compound & space group & method & bulk resistivity at room temperature [micro-ohm cm] \\
\hline
orthorhombic YHoHf$_{2}$Rh & Pmm2 & ML-r2SCAN & 94 \\
monoclinic YNb$_{2}$N$_{3}$ & Cm & ML-PBEsol & 52 \\
tetragonal Sr$_{3}$Ca$_{5}$Ag$_{8}$Au$_{2}$ & I4/mmm & ML-r2SCAN & 19 \\
CaGa & Cmcm & ML-PBEsol + SOC & 43 \\
LaMgCoGa2 & P4/mmm & ML-r2SCAN & 52 \\
tetragonal ZrSc$_{2}$SiSbAs & P4/nmm & ML-PBEsol + SOC & 27 \\
hexagonal YRhAg & P6$_{3}$/mmc & ML-r2SCAN & 17 \\
CeCu6O8I & Fm-3m & ML-PBEsol & 54 \\
orthorhombic Pr$_{8}$ZnGa$_{24}$Cu$_{7}$ & Pmma & ML-r2SCAN & 44 \\
triclinic Ti$_{2}$AlCoB$_{2}$ & P$\bar{1}$ & ML-PBEsol & 42 \\
orthorhombic Sc$_{8}$Ge$_{2}$Te$_{11}$ & Cmmm & ML-PBEsol & 67 \\
rhombohedral Ca$_{2}$CoSi & R3m & ML-r2SCAN & 25 \\
orthorhombic ZrCrGe$_{4}$ & Pmc2$_{1}$ & ML-r2SCAN & 69 \\
La2Pd6BSb & R-3m & ML-r2SCAN & 65 \\
orthorhombic Nd$_{2}$B$_{2}$Sn$_{3}$ & Cmcm & ML-r2SCAN & 46 \\
trigonal Ba$_{6}$Zn$_{2}$Ge$_{4}$P$_{6}$Pt$_{3}$Br$_{4}$ & P3m1 & ML-r2SCAN & 54 \\
Al2GaNi5Pd5Se & Pm & ML-r2SCAN & 28 \\
monoclinic Ta$_{9}$InSe$_{9}$ & Cm & ML-PBEsol + SOC & 167 \\
trigonal Hf$_{2}$N & P$\bar{3}$m1 & ML-r2SCAN & 41 \\
Fe2Ni21B6 & P-62m & ML-r2SCAN & 23 \\
orthorhombic BaSi$_{6}$ & Cmcm & ML-r2SCAN & 29 \\
cubic Fe$_{3}$GeN & Pm$\bar{3}$m & ML-PBEsol & 58 \\
Sr3DyGa8Ag8 & Pm & ML-PBEsol + SOC & 39 \\
K2Ag3Sb4Pt8 & C2/m & ML-PBEsol & 36 \\
monoclinic Cr$_{3}$NiAs$_{4}$ & P2/m & ML-PBEsol + SOC & 42 \\
Th3P4-type La$_{3}$Te$_{4}$ & - & ML-PBEsol + SOC & 236 \\
orthorhombic Ni$_{3}$SnGe & Pnma & ML-PBEsol & 15 \\
cubic ErZn$_{4}$Cd & F$\bar{4}$3m & ML-r2SCAN & 18 \\
rhombohedral Y$_{2}$AgSi$_{3}$ & R3c & ML-r2SCAN & 38 \\
monoclinic Y$_{5}$Ga$_{10}$Pt$_{6}$ & C2/m & ML-r2SCAN & 46 \\
LiCu2Se2 & P-4m2 & ML-r2SCAN & 40 \\
rhombohedral TmTi$_{2}$N$_{2}$ & R$\bar{3}$m & ML-r2SCAN & 41 \\